Surrogate-model predictions

At the estimated r2SCAN+rVV10 level, the cubic Ir(100)/orthorhombic MgGeN2(010) interface (remark: this method failed a lab check: work of separation) shows a work of separation W_sep of 3.1 J/m².
At the estimated r2SCAN+rVV10 level, the tetragonal MnPd(101)/cubic GaAs(100) interface (remark: this method failed a lab check: work of separation) shows a work of separation W_sep of 2.2 J/m².